Surrogate-model predictions for real and hypothetical materials (not simulated directly):

[ML-DFT (r2SCAN)] Ta₆Nb₃Te₂S₃ in P2₁/m, neutral missing sulfur atom, sulfur-rich environment: E_form = 3.3 eV